Neural-network predictions for real and hypothetical materials (not simulated directly)

[ML-r2SCAN+rVV10 with HSE06 band edges] monolayer WSe2/Ru (11-20) (remark: this method failed a lab check): n-type Schottky barrier = 0.87 eV
[ML-r²SCAN] Mg2LaBa (P4/mmm, No. 123): elastic shear modulus = 14.6 GPa
[ML-r²SCAN] Hg4Ag4Ga2SeS8 (P-1, No. 2) (remark: without LO-TO splitting): highest phonon wavenumber at q = 0 (without LO–TO splitting) = 347 1/cm
[ML-HSE06+SOC] In0.8125Al0.1875P/In0.3125Al0.5625Ga0.125P on GaAs(001) (remark: this method failed a lab check): VBO (In0.8125Al0.1875P relative to In0.3125Al0.5625Ga0.125P) = 0.26 eV